# Neural-network predictions for materials that may not exist

AlGaN2(0001) covered by NiSi by ML-r2SCAN meta-GGA => interfacial energy 1.40 J m-2
HfGa3 on AlGaAs2(001) by ML-r2SCAN meta-GGA => interfacial energy 0.84 J m-2
AlSb(110) covered by ScIr by ML-r2SCAN meta-GGA => interfacial energy 0.53 J m-2
CuZn on 3C-SiC(001) by ML-r2SCAN meta-GGA => interfacial energy 1.82 J m-2
AlGaN2(0001) covered by V2C by ML-r2SCAN meta-GGA => interfacial energy 1.06 J m-2
MnSi on CdSe(10-10) by ML-r2SCAN meta-GGA => interfacial energy 2.11 J m-2
GaN(0001) covered by IrGa by ML-r2SCAN meta-GGA => interfacial energy 1.36 J m-2
6H-SiC(000-1) covered by PtSi by ML-r2SCAN meta-GGA => interfacial energy 1.33 J m-2
PdTe2 on Ge(001) by ML-r2SCAN meta-GGA => interfacial energy 0.61 J m-2
NbCr2 on 6H-SiC(0001) by ML-r2SCAN meta-GGA => interfacial energy 1.82 J m-2
ZnTe(001) covered by Ni2Si by ML-r2SCAN meta-GGA => interfacial energy 1.59 J m-2
InGaP2(001) covered by ScPt3 by ML-r2SCAN meta-GGA => interfacial energy 0.29 J m-2